ML estimates for known or invented materials (not simulated directly).

[ML-DFT-r2SCAN] VGe₂ on a 4H-SiC (0001̄) substrate: γ_int = 2.01 J/m2
[ML-DFT-r2SCAN] Au₅Ba₆P(201̄) surface [C2/c]: E_vac − E_F = 2.42 eV
[ML-r²SCAN+rVV10] GeS₂ [P3̄m1]: average linear thermal expansion coefficient at 300 K = 13.2 ppm/°C
[ML-r²SCAN with hybrid band edges] a-B₀.₇Al₀.₃O₁.₅ gate dielectric on GaN (remark: a learned potential made the glass; this method failed a lab check): electron tunneling barrier = 4.30 eV
[ML-r²SCAN+rVV10 with HSE06 band edges] tetragonal MgF₂ (100) contacted by cubic Nb (100), lattice match 2 (remark: this method failed a lab check): Schottky barrier Φ_n = 2.05 eV
[ML-DFT-r2SCAN] Sc [P6₃/mmc], Sn at infinite dilution: dissolution energy from the elemental solute = -1.77 eV
[ML-DFT-r2SCAN] ordered Cs₂.₅Li₀.₅O₅S [I4mm]: ΔH_f = -1.79 eV/atom
[ML-DFT-r2SCAN] ordered MnCoCuSn₀.₅Ge₀.₅(112) surface [Pmmm]: E_vac − E_F = 4.51 eV
[ML-DFT-HSE06] RhSm₂Ca₅ [R3̄m] (remark: 4f levels left out): estimated bandgap energy = 0.00 eV
[ML-r²SCAN with HSE06 band edges] TaAl₃ on a GaN (101̄0) substrate (remark: this method failed a lab check): Schottky barrier Φ_n = 0.75 eV
[ML-DFT-r2SCAN] TaZr₂BaC₂N₂ [R3̄m]: incompressibility = 202 GPa
[ML-DFT-r2SCAN] Ti₃Al/a-HfSiO₄ gate stack (remark: a learned potential made the glass; this method failed a lab check): metal gate effective work function = 3.94 eV